Estimated by a model fitted to DFT

{"formula": "P6/mmm La10Si8O3(10-10) on Fm-3m Xe(110)", "xc": "estimated r2SCAN+rVV10", "remark": "this method failed a lab check: work of separation", "W_sep [J m-2]": 0.21}